crystal, space group, theory, elastic constant (C44) [GPa]
AlBiCl6, Fm-3m, ML-r2SCAN, 6.0
langasite-type CNGS, -, ML-r2SCAN, 44.3
rhombohedral Ba7IrB6O18, R-3, ML-r2SCAN, 29.8
orthorhombic AgKTe4O9, Cmc2_1, ML-r2SCAN, 15.9
trigonal HgZrMgB3, P-3m1, ML-r2SCAN, 26.5
cubic TlSbTe2S6, P-43m, ML-r²SCAN+rVV10, 11.3
tetragonal Ni2BaGeSi, I4mm, ML-r2SCAN, 37.0
rhombohedral AgRh4Ti3, R-3m, ML-r2SCAN, 32.1